Estimates from a network trained on simulations.

ML-HSE06 run on Li2TiNb4Ru4Ge4 [P-42m] finished: predicted band gap = 0.87 eV
ML-r2SCAN run on (0001) Sn₆CN₂ surface [P3̄1m] finished: work function = 4.28 eV
an ML model of a dielectric-dependent hybrid + spin-orbit coupling run on PbTiO₃/SrZrO₃ heterojunction, (001) orientation, at the in-plane lattice constant of K₀.₅Ag₀.₅Ta₀.₇₅Sb₀.₂₅O₃ (remark: this method failed a lab check) finished: electron barrier from the first layer into the second = 1.98 eV
ML-r²SCAN+rVV10 run on L12 Ni₃Si(100)/cubic YZn(100) interface (remark: this method failed a lab check) finished: work of separation = 4.28 J/m²